However they are worded, all statements below give machine-learned estimates of the named method's results, not calculations or measurements. Some random noise has been added.

For the interfacial work of separation for the Hf(0001)/LiCl(001) boundary decorated with boron at a coverage of 0.80 ML (remark: not checked against measurements), the ML-predicted r2SCAN value is about 0.41 J m-2.
Our ML-predicted HSE06 estimate of the E_bind (energy released on pairing) for neutral defects for the complex formed by a silicon atom occupying an oxygen lattice site and a copper interstitial defect in C-type Sc2O3 is 4.1 eV.
The predicted relaxed interfacial work of separation for Pd(111) on MgAl2O4(001) with a sheet density of 1.0e15 hydrogen atoms per cm² where the two meet (remark: this method failed a lab check: a work of adhesion's change between two substrates), using ML-predicted r2SCAN+rVV10, is about 0.7 J m-2.
Estimated dopant segregation energy (best interface site relative to the semiconductor interior, negative if the interface is preferred) for YGe on Si(111) with a single niobium interstitial at the interface (remark: an idealized interface) (ML-predicted r2SCAN): -1.56 eV.
What does ML-predicted HSE06 give for the association energy (positive means attraction) for neutral pair from neutral constituents of the manganese interstitial paired with the scandium interstitial (Mn_i–Sc_i) in tetragonal germanium(IV) oxide? about 0.5 eV.
The impurity-modified work of separation obtained with ML-predicted r2SCAN for the interface between CuAu(101) and C49-type TiSi2(010) containing 11.2 sulfur atoms per square nanometre (remark: not checked against measurements) is 0.3 J m-2.
Method: ML-predicted HSE06; property: binding energy of the complex for neutral defects (positive if bound); structure: As on Ga's site next to interstitial Co in zinc-blende GaSb (F-43m); value: 0.47 eV.
The ML-predicted r2SCAN value of the segregation energy per dopant atom for substitutional nitrogen at the plane of contact between Ir (fcc) and Si(110) (remark: an idealized interface) is -4.3 eV.
According to ML-predicted HSE06, the binding energy (positive if they attract) (between neutral defects) for $\mathrm{Ag_{i}}$-$\mathrm{Ge_{Be}}$ in bromellite (BeO) equals 0.5 eV.
If ML-predicted HSE06 is used for As incorporated on the O sublattice complexed with Cr incorporated on the In sublattice (As_O–Cr_In) in IGZO (InGaZnO₄) (P2/m, ordered alloy structure), the resulting pair binding energy (isolated defects minus complex) for neutral pair from neutral constituents is 0.1 eV.
The ML-predicted r2SCAN result for the bulk-to-interface transfer energy (dopant energy at the best interface site minus that in the semiconductor) of substitutional gallium where Rh meets Ge(110) (remark: an idealized interface) is -0.30 eV.
Note that the ML-predicted HSE06 binding energy Eb for neutral pair from neutral constituents (energy released on pairing) for Cu on Sc's site next to F on O's site in cubic Sc2O3 (Ia-3) is 5.0 eV.
With exchange and correlation described by ML-predicted HSE06, the association energy (neutral pair from neutral constituents, isolated defects minus complex) for a pair made of manganese incorporated on the zinc sublattice and silver incorporated on the zinc sublattice in wurtzite zinc monoxide is 2.8 eV.
In the ML-predicted HSE06 description of a substitutional vanadium impurity at the aluminum site next to a substitutional sulfur impurity at the oxygen site in θ-aluminum(III) oxide (C2/m), the Eb (energy released on pairing) for neutral pair from neutral constituents is -0.3 eV.
